The numbers that follow are not calculations or measurements: all are machine-learned estimates of what the specified method would give. Some random noise has been added.

[surrogate r2SCAN] The interface segregation energy (referenced to the dopant inside the semiconductor, negative if the best interface site attracts it) for Te occupying one Si site sitting between the amorphous Hf0.7Al0.3O1.59N0.18 film and the SiGe(001) surface (remark: an idealized interface; a learned potential made the glass) is about -1.0 eV.
Our surrogate r2SCAN estimate of the dopant segregation energy for the Li/Ge(001) interface with H at an interstitial site (remark: an idealized interface) is -1.6 eV.
Surrogate r2SCAN+rVV10 predicts the relaxed adhesion energy (work per area to split the interface, minimized over which surface keeps the impurity) for the Au(111)/FeSi-type CoSi(110) stack with a sheet density of 3.7e14 Cl atoms per cm² between the layers (remark: this method has passed no lab check, and failed one on pairs that react) to be 0.77 J/m².
In the surrogate HSE06 description of the Hf-on-Ge substitution and one In atom in place of a host Ge atom side by side in Ge (Fd-3m), the neutral complex binding energy is about -0.1 eV.
Here the defect-pair binding energy (all species neutral, positive for attraction) for the nearest-neighbour configuration of Bi on the O sublattice and the Al_Zr substitutional defect in HfZrO4 (Pc) is given by surrogate HSE06 as 3.4 eV.
[surrogate r2SCAN] The work of separation (relaxed separated slabs minus the joined interface, per unit area, with the impurity on its preferred side) for Ag(111) on CaMoO4(112) (scheelite structure) with 5.0 atoms/nm² of F where the two meet (remark: not checked against measurements) is 0.9 J/m².
Property: neutral binding energy (referenced to the two isolated neutral defects, positive if pairing is favoured); system: the nearest-neighbour pair of Sb at a site normally held by O and an extra Pt atom between lattice sites in α-quartz SiO2; surrogate HSE06 value: about 4.62 eV.
Q: What is the surrogate HSE06 binding energy (separated minus paired, all defects neutral) for Li at a site normally held by Si directly beside H on a host lattice site in Si? A: 2.6 eV.
